# Predictions of a model fitted to DFT for known or invented materials (not calculations)

- amorphous Ba₃₆Se₄₈S₁₆: ML-r²SCAN (remark: a learned potential made the glass) static dielectric constant 15.4
- InGaAs (In fraction 0.875)/In₀.₁₂₅Ga₀.₈₇₅As₀.₇₅P₀.₂₅, strained to InP (001): ML-HSE06 + spin-orbit coupling (remark: this method failed a lab check) CBO (second layer − the first layer) 0.40 eV